Every entry in this file is a machine-learned estimate of what the listed functional would return, not a calculated or measured result. Some random noise has been added.

Modelling TiO2 (P42/mnm) with Ag at an interstitial site sitting right next to the La-on-Ti substitution with ML-HSE06, one finds that the neutral complex binding energy is 3.01 eV.
The defect-pair binding energy that ML-HSE06 assigns to the nearest-neighbour pair of one Ga atom in place of a host Sr atom and H substituting for O in tetragonal SrTiO3 (remark: all defects neutral) is about 2.5 eV.
The ML-HSE06 prediction for the association energy (energy released on pairing, with all species neutral) of Pd substituting for Si and the B_i defect on neighbouring sites in β-Si3N4 is about 9.4 eV.
We report the ML-HSE06 defect-pair binding energy for the 1NN complex of interstitial Pt with As substituting for C in 4H-SiC (remark: all defects neutral) as 1.66 eV.
With exchange and correlation described by ML-HSE06, the binding energy (cost of moving the two defects far apart, all species neutral) for the Te-on-As substitution with one C atom in an interstitial position as its nearest neighbour in zinc-blende BAs is 1.05 eV.
The short answer is that the ML-HSE06 defect-pair binding energy for the first-neighbour pair formed by substitutional As on the O site and an extra Ti atom between lattice sites in hexagonal La2O3 (remark: all defects neutral) is about 3.6 eV.
Our ML-HSE06 estimate of the defect-pair binding energy for the nearest-neighbour configuration of Ni occupying one Ge site and the C_i defect in rutile GeO2 (remark: all defects neutral) is 1.8 eV.
